Rough figures, taken from calculations and perturbed at random.

Approximate r²SCAN predicts the unrelaxed work of separation for crystalline NbZrN2 on amorphous HfO2 with 2 O/nm² between them (remark: a learned potential made the glass) to be 3.98 J/m².
Question: For the β-(AlₓGa₁₋ₓ)₂O₃ (x = 0.75)/β-(AlₓGa₁₋ₓ)₂O₃ (x = 0.375) interface, pseudomorphic on β-Al₁.₅Ga₀.₅O₃(010) (remark: this method failed a lab check: barrier for holes), what is the hole barrier from the first layer into the second in approximate dielectric-dependent hybrid+SOC? Answer: -0.2 eV.
Note that the approximate HSE06 migration barrier (along [0 0 1]) for Pd hopping between interstitial positions in α-quartz SiO₂ (q = +1, unpaired electrons: 1) is 0.43 eV.
For interstitial B in the amorphous film of an a-Ti₀.₅₀(Si,Ge)0.50/Si₀.₅Ge₀.₅ contact (site 3, 3 Ti, 3 Ge and 1 Si neighbors, sample 3), the segregation energy from the bulk expected from approximate HSE06+SOC is -1.0 eV.
Applied to a complex of an O-site vacancy and a La dopant on an Al site in corundum (Al₂O₃), approximate HSE06 gives the binding energy (positive if they attract) (between neutral defects) as 0.7 eV.
